Estimated by a model fitted to DFT

{"formula": "trigonal Sb2Te(0001) on top of tetragonal FePt(001)", "xc": "ML-estimated r2SCAN+rVV10", "work of separation [J/m²]": 2.24}
{"formula": "cubic ScNiSb(110) on top of monoclinic SrBiO3(010)", "xc": "ML-estimated r2SCAN+rVV10", "work of separation [J/m²]": 2.96}
{"formula": "cubic Ir3Ge7(100) on top of cubic Ti3InN(100)", "xc": "ML-estimated r2SCAN+rVV10", "work of separation [J/m²]": 3.12}
{"formula": "Pnma NiGe(101) on Fm-3m TiN(100)", "xc": "ML-estimated r2SCAN+rVV10", "work of separation [J/m²]": 1.95}
{"formula": "cubic Rh(100) on top of tetragonal InGaSb2(001) [zincblende (100)]", "xc": "ML-estimated r2SCAN+rVV10", "remark": "this method failed a lab check: work of separation", "work of separation [J/m²]": 3.41}
{"formula": "cubic YNiSb(110) on top of tetragonal AgInTe2(110)", "xc": "ML-estimated r2SCAN+rVV10", "work of separation [J/m²]": 1.66}
{"formula": "cubic Au(100) on top of rhombohedral Sb2Te3(0001)", "xc": "ML-estimated r2SCAN+rVV10", "remark": "this method failed a lab check: work of separation", "work of separation [J/m²]": 1.02}
{"formula": "cubic Cu3Au(111) on top of orthorhombic Ca2Sn(100)", "xc": "ML-estimated r2SCAN+rVV10", "remark": "this method failed a lab check: work of separation", "work of separation [J/m²]": 1.52}
{"formula": "hexagonal InGaO3(0001) on top of cubic BeS(111)A", "xc": "ML-estimated r2SCAN+rVV10", "work of separation [J/m²]": 2.26}
{"formula": "R-3c LaCuO3(01-12) on Im-3m Ir3Ge7(100)", "xc": "ML-estimated r2SCAN+rVV10", "work of separation [J/m²]": 3.18}
{"formula": "cubic Rh(110) on top of hexagonal Na3Sb(0001)", "xc": "ML-estimated r2SCAN+rVV10", "remark": "this method failed a lab check: work of separation", "work of separation [J/m²]": 1.59}
{"formula": "cubic TbHg(100) on top of W(110) [Im-3m]", "xc": "ML-estimated r2SCAN+rVV10", "work of separation [J/m²]": 3.41}
{"formula": "cubic CdSe(110) on top of rhombohedral RbHoSe2(10-14)", "xc": "ML-estimated r2SCAN+rVV10", "work of separation [J/m²]": 0.51}
{"formula": "Im-3m Fe(111) on I-42d CdSnP2(110)", "xc": "ML-estimated r2SCAN+rVV10", "remark": "this method failed a lab check: work of separation", "work of separation [J/m²]": 2.62}
{"formula": "P4/mmm NbIr(101) on P63/mmc Ru(0001)", "xc": "ML-estimated r2SCAN+rVV10", "work of separation [J/m²]": 5.07}
{"formula": "Fm-3m Pt(111) on Pnma Pt3Ge2(001)", "xc": "ML-estimated r2SCAN+rVV10", "work of separation [J/m²]": 2.83}
{"formula": "tetragonal HfO2(100) on top of orthorhombic ZrO2(100)", "xc": "ML-estimated r2SCAN+rVV10", "work of separation [J/m²]": 1.88}
{"formula": "Pnnm CrB4(101) on P-3m1 BaMg2P2(0001)", "xc": "ML-estimated r2SCAN+rVV10", "remark": "this method failed a lab check: work of separation", "work of separation [J/m²]": 1.36}
{"formula": "orthorhombic NiB(010) on top of rhombohedral PtCoO2(0001)", "xc": "ML-estimated r2SCAN+rVV10", "work of separation [J/m²]": 4.53}
{"formula": "tetragonal TiGa3(001) on top of cubic Mo(110)", "xc": "ML-estimated r2SCAN+rVV10", "work of separation [J/m²]": 4.76}
{"formula": "trigonal Sc2C(0001) on top of cubic Tl2PtCl6(111)", "xc": "ML-estimated r2SCAN+rVV10", "remark": "this method failed a lab check: work of separation", "work of separation [J/m²]": 3.51}
{"formula": "cubic Au(110) on top of monoclinic NbSb2(20-1)", "xc": "ML-estimated r2SCAN+rVV10", "work of separation [J/m²]": 1.78}
{"formula": "orthorhombic CoB(210) on top of TiSi2(010) [Cmcm]", "xc": "ML-estimated r2SCAN+rVV10", "work of separation [J/m²]": 3.97}
{"formula": "rhombohedral MgPSe3(0001) on top of cubic GaN(111)A", "xc": "ML-estimated r2SCAN+rVV10", "work of separation [J/m²]": 1.2}